Estimated by a model fitted to DFT

## monoclinic HfO2, N substituting for O paired with Sc on the Hf site
ML-estimated HSE06 results
complex binding energy, N_O(+4) + Sc_Hf(-1) → N_O–Sc_Hf(+3): 1.47 eV